Surrogate-model predictions

At the surrogate r²SCAN+rVV10 level, P-6m2 WC(11-20) on I4/mcm Mo2B(101) shows an interface separation energy of 5.2 J/m2. At the surrogate r²SCAN+rVV10 level, the W2C(010)/Tm(0001) interface shows an interface separation energy of 4.4 J/m2. At the surrogate r²SCAN+rVV10 level, the Ta(100)/Nb3Al2C(100) interface shows an interface separation energy of 4.6 J/m2. At the surrogate r²SCAN+rVV10 level, Fm-3m Rh(100) on P4/mbm Nb3Si2(100) shows an interface separation energy of 5.5 J/m2.